Surrogate-model predictions

ML-hybrid DFT (HSE06) predicts that Li on Zr's site next to Lu on Zr's site in monoclinic ZrO2 (P21/c) has a complex binding energy (Li_Zr (q = 0) + Lu_Zr (q = -1) -> (Li_Zr-Lu_Zr) (q = -1), isolated defects minus complex) of 0.54 eV.